crystal	space group	system	functional	surface energy σ [J/m^2]
(100)-oriented Ti3MnZn3SnIr2 surface	#65	-	ML-DFT-r2SCAN	1.62
(100)-oriented CaRh3As2 surface	#12	-	ML-DFT-r2SCAN	1.31
(10-11)-oriented copper metasilicate surface	#148	-	ML-r2SCAN+U+rVV10	0.79
(102)-oriented CsHgSe2 surface	#122	-	ML-DFT-r2SCAN	0.14
(010)-oriented Sc6MnCo2Ir3 surface	#65	-	ML-DFT-r2SCAN	1.80
(10-14)-oriented Ca2Pt15Ru2 surface	#166	-	ML-DFT-r2SCAN	1.71
LaIr8O6	P2/m	(001) surface	ML-DFT-r2SCAN	0.71
(111)-oriented La2Bi5O9 surface	#12	-	ML-DFT-r2SCAN	0.34